Estimates for ideal, clean interfaces

Formula; Functional; Remark; Work of separation W_sep [J/m2]
hexagonal FeSn (10-10)/cubic Ir (110); ML-r2SCAN+rVV10; -; 3.64
P3221 SiO2(10-10) on P-3m1 SrMg2Sb2(0001); ML-r2SCAN+rVV10; -; 1.93
Fm-3m Al(111) on I4/mcm Nb5Ge3(110); ML-r2SCAN+rVV10; -; 3.34
P-6m2 TaN(11-20) on P63mc InN(10-10); ML-r2SCAN+rVV10; this method failed a lab check: work of separation; 2.39
Fm-3m Co2MnAl(100) on Cmcm TiSi2(010); ML-r2SCAN+rVV10; -; 4.13
D0a Cu3Al (001)/tetragonal WO3 (001); ML-r2SCAN+rVV10; this method failed a lab check: work of separation; 1.13
tetragonal BaO2 (001)/cubic K2O (111); ML-r2SCAN+rVV10; -; 0.41
R-3 CaSnO3(0001) on R-3m Ba3As2O8(0001); ML-r2SCAN+rVV10; -; 1.54
rhombohedral Sb (0001)/cubic LuS (100); ML-r2SCAN+rVV10; -; 0.9
tetragonal Ti2N (210)/NaCl-type ThP (100); ML-r2SCAN+rVV10; -; 2.35
rhombohedral Ni3S2 (21-31)/rhombohedral As (0001); ML-r2SCAN+rVV10; -; 0.34
TiAl (101) on a LaInO3 (100) substrate; ML-r2SCAN+rVV10; this method failed a lab check: a work of adhesion's change between two substrates; 2.73
L12 TmIn3 (100)/hexagonal MoTe2 (0001); ML-r2SCAN+rVV10; this method failed a lab check: work of separation; 0.83
tetragonal Zr2Si (211)/rhombohedral Bi2Se3 (0001); ML-r2SCAN+rVV10; this method failed a lab check: work of separation; 1.85
CuAu (101) on a NbC (110) substrate; ML-r2SCAN+rVV10; this method has passed no lab check, and failed one on pairs that react; 3.29
hexagonal MoC (10-10)/tetragonal RbN3 (001); ML-r2SCAN+rVV10; this method failed a lab check: work of separation; 1.27
Pm-3m TmAu(100) on I4/m Nb21S8(100); ML-r2SCAN+rVV10; -; 2.91
Be(0001) on Si-ended CoSi(111) (FeSi structure); ML-r2SCAN+rVV10; this method has passed no lab check, and failed one on pairs that react; 3.6
face-centered cubic Au (111)/cubic Ir (110); ML-r2SCAN+rVV10; -; 3.28
rhombohedral Ti8C5 (01-12)/hexagonal YCu5 (0001); ML-r2SCAN+rVV10; -; 2.76
tetragonal Sr3Ti2O7 (001)/orthorhombic BaZnOS (010); ML-r2SCAN+rVV10; -; 0.38
Sr (111) on a PtCoO2 (11−20) substrate; ML-r2SCAN+rVV10; this method has passed no lab check, and failed one on pairs that react; 2.77
cubic YbHg (110)/cubic ZnS (110); ML-r2SCAN+rVV10; this method failed a lab check: work of separation; 1.53
hexagonal ZnS (10-10)/t-ZrO2 (101); ML-r2SCAN+rVV10; -; 1
tetragonal MnGa (001)/trigonal AgScSe2 (10-12); ML-r2SCAN+rVV10; this method failed a lab check: work of separation; 1.82
Os (0001) on a C-ended Ti3AlC (001) substrate; ML-r2SCAN+rVV10; this method has passed no lab check, and failed one on pairs that react; 4.67
hexagonal Tm (0001)/orthorhombic NbB (111); ML-r2SCAN+rVV10; -; 3.55
cubic NaBr (100)/orthorhombic KAs (001); ML-r2SCAN+rVV10; -; 0.28
R-3m CaCN2(01-12) on Fm-3m KH(100); ML-r2SCAN+rVV10; -; 0.3
P-3m1 Ti2O(0001) on R-3m Ba3V2O8(0001); ML-r2SCAN+rVV10; this method failed a lab check: work of separation; 0.49
CuZn (110) on a RhSi (001) substrate; ML-r2SCAN+rVV10; this method has passed no lab check, and failed one on pairs that react; 2.62
hexagonal Nb4AlC3 (0001)/cubic LaRh2 (110); ML-r2SCAN+rVV10; -; 4.12